Neural-network predictions for possibly hypothetical materials (not first-principles results).

At the ML-r2SCAN+U+rVV10 level, AuBr8Fe2 [C2/m, no. 12] shows a distance to the next conduction band of its spin of 0.74 eV. At the ML-r2SCAN+rVV10 level, CuRbSe3U [Cmcm, no. 63] (at 300 kelvin) shows a median speed (heat carriers) of 1.60 km/s. At the ML-DFT-r2SCAN level, Fe8IrMnP7Ta7 [F-43m, no. 216] shows a lead of parallel spins over the best other order of 2 meV per magnetic atom. At the ML-r2SCAN+rVV10 level, non-crystalline GaAgTe (atomic ratio Ga:Ag:Te = 38:30:32) (remark: a learned potential made the glass) shows a mean coordination of 5.2. According to ML-DFT-r2SCAN, F7RaTa [P21/m, no. 11] has an ionic permittivity of 6.5. At the ML-DFT-r2SCAN level, Cu7La10PtTi [P-3m1, no. 164] shows a formation energy with spin-orbit coupling of -0.18 eV/atom. According to ML-DFT-r2SCAN, Ti7AlCu8Ge16 [R-3m] has an interband ε2 (0.5 eV) of 55. According to ML-r2SCAN+rVV10 shifted to the HSE06 gap, LaPSZn [R-3m, no. 166] has an onset of direct absorption at 10 per μm of 2.68 eV.